ML-DFT-r2SCAN gives amorphous HfO2 with a crystalline Re metal gate, with 4.5 O/nm² at the interface (remark: a learned potential made the glass; this method failed a lab check) an effective workfunction Φ_eff of 4.57 eV.